Machine-learning estimates, not calculations

monoclinic ZrO2 in P21/c, complex of hafnium on the zirconium site and a W_Zr substitution by ML-estimated HSE06 -> binding energy associated with Hf_Zr(0) + W_Zr(+1) → Hf_Zr–W_Zr(+1) 0.03 eV
monoclinic HfO2, complex of one Zr atom in place of a host Hf atom and As on the O sublattice at nearest-neighbour separation by surrogate HSE06 (remark: shallow levels aren't counted) -> transition level above valence band (+2/+1) 2.18 eV